| crystal | symmetry | theory | vibrational free energy (200 K) [meV/atom] |
|---|---|---|---|
| Sr4SeTe3 | P4/mmm | ML-r2SCAN+rVV10 | -18 |
| C2H5N4O3PZn | C2/c | ML-r2SCAN meta-GGA | 172 |
| FeV2O5 | C2/c | ML-r2SCAN+U | 61 |
| Mg3Cr2O7 | Cmc2_1 | ML-r2SCAN+U | 67 |
| Y2PSeOF5 | P6_3/m | ML-r2SCAN meta-GGA | 37 |
| InMgPO4 | I-4 | ML-r2SCAN meta-GGA | 64 |
| AlAsO3 | R-3c | ML-r2SCAN meta-GGA | 71 |
| Ac2OSe2 | Ibam | ML-r2SCAN+rVV10 | -3 |
| Mg3Sb2 | P-3m1 | ML-r2SCAN+rVV10 | 1 |
| DyPdMo | P-62m | ML-r2SCAN meta-GGA | -6 |
| InReAsSe2S | C222_1 | ML-r2SCAN+rVV10 | 7 |
| La5C2I9 | P-1 | ML-r2SCAN+U+rVV10 | -14 |